Crystal  Space group  Theory  Zero point energy [meV/atom]
CuAl3O6 (copper aluminum oxide)  P21/c  ML-r²SCAN  87
Ba2GeAs4S10  P42/mbc  ML-r2SCAN+rVV10  36.2
Th3C (thorium carbide)  Immm  ML-r2SCAN+rVV10  26.5
Ba2SnS3F2  Pnma  ML-r²SCAN  33.3